# Surrogate-model predictions for known or invented materials

According to ML-r2SCAN+U, Fr3Cu4OF9 (P-1) has a m_h* of 8.4 m_0.

According to ML-r2SCAN+rVV10, 2L-AlTe2 (remark: this method failed a lab check) has an energy per unit area required to separate the layers of 0.284 J/m².

At the ML-HSE06 level, the (110) tetragonal In2Ga2TeSeS4 surface (I41md) (from the bulk band edges) shows a valence band maximum below the vacuum level of 6.23 eV.

At the ML-r2SCAN+rVV10 level, orthorhombic BaSrMgSb2 (Cmc21) shows a bulk modulus B of 34.6 GPa.

At the ML-r2SCAN+rVV10 level, monoclinic NaGaSeS (C2/m) shows a shear modulus of 13.9 GPa.

At the ML-r2SCAN level, Ni8AlP2 (Immm) shows a predicted energy band gap of 0.00 eV.

At the ML-r2SCAN level, Au3Zn on ZnSe(110) shows an areal energy density of the interface of 0.76 J/m².

According to ML-r2SCAN, the (10-10) trigonal YMgAl4 surface (P-3) has a WF of 3.67 eV.

At the ML-r2SCAN level, tetragonal LaRh2PtTa (P4mm) shows a formation energy per atom of -0.75 eV atom⁻¹.

At the ML-r2SCAN with HSE06 band edges level, a MgY contact on Si(001), with interfacial Te (remark: this method failed a lab check) shows an electron injection barrier of 0.17 eV.

According to ML-r2SCAN, the (110) cubic HfIrZnAl surface (F-43m) has a valence band maximum below the vacuum level of 4.24 eV.

At the ML-r2SCAN+rVV10 level, Fd-3m C(110) on R-3m RbLuS2(0001) (remark: this method failed a lab check) shows a work per unit area to separate the interface into two free surfaces of 0.40 J/m².